Machine-learned estimates follow: all values approximate what the named method would give, and none is a calculation or measurement. Some random noise has been added.

In surrogate HSE06, the pair dissociation energy (energy needed to split the neutral pair into isolated neutral defects) associated with the Ni_i defect and Nb on the Cd sublattice side by side in CdTe (F-43m) is 1.34 eV.
System: the As vacancy and the Sb-on-Ga substitution in adjacent positions in the In0.5Ga0.5As, with In and Ga in alternate (001) planes (the real alloy is mostly random) lattice; functional: surrogate HSE06; pair binding strength (energy by which the neutral pair lies below its separate neutral constituents): 1.9 eV.
The neutral-pair binding energy that surrogate HSE06 assigns to an extra Al atom between lattice sites and a single La atom replacing Si on neighbouring sites in hafnon, HfSiO4 is 7.3 eV.
The short answer is that the surrogate r2SCAN+rVV10 relaxed work of separation (impurity left on the energetically preferred surface) for an interface holding Zr at an areal density of 10.4 nm^-2 between Ag(111) and WB(112) (α-MoB structure) (remark: this method has passed no lab check, and failed one on pairs that react) is 3.03 J/m2.
Evaluating the attachment energy (one extra neutral interstitial joining a neutral cluster, positive if bound) for the defect in Ge (Fd-3m) made by adding an extra Zn atom between lattice sites to a complex of one vacancy and three Si on adjoining lattice sites with surrogate HSE06 gives about 5.0 eV.
Within the surrogate r2SCAN approximation, the relaxed work of separation (cost per unit area of detaching the film, with the impurity on the more favourable face) for Pd(001) on Al2O3(11-20) (corundum structure) with C at 1/3 monolayer coverage trapped beneath the film (remark: not checked against measurements) takes the value 0.7 J/m².
The entry for a complex of one Zn atom in place of a host Si atom and substitutional Ge on the Si site at nearest-neighbour separation in Si records the surrogate HSE06 complex binding energy (sum of the two neutral formation energies minus that of the neutral pair) as 0.54 eV.
With surrogate r2SCAN+rVV10, the relaxed work of separation (impurity left on the energetically preferred surface) for Pb-ended PbTiO3(100) (tetragonal perovskite structure) covered first with 13.5 atoms of F per square nanometre and then with Pb(111) (remark: this method failed a lab check: a work of adhesion's change between two substrates) is 0.34 J/m2.
Surrogate HSE06 puts the complex binding energy (sum of the two neutral formation energies minus that of the neutral pair) for Sb occupying one O site and the Na_i defect side by side in MgO at 5.2 eV.
When In(101) deposited over a sheet density of 3.7e14 O atoms per cm² on ZrO2(001) (baddeleyite structure) (remark: this method failed a lab check: a work of adhesion's change between two substrates) is treated with surrogate r2SCAN+rVV10, the relaxed adhesion energy (work per area to split the interface, minimized over which surface keeps the impurity) is 1.3 J/m².
In this work, the binding energy (energy released when two neutral defects form a neutral pair) for the 1NN complex of W at a site normally held by Ge with La at a site normally held by Ge in germanium at the surrogate HSE06 level is 1.6 eV.
In this work, the interstitial-to-cluster binding energy for the Pd interstitial held at a single N2V defect in germanium (remark: all defects neutral) at the surrogate HSE06 level is about 2.5 eV.
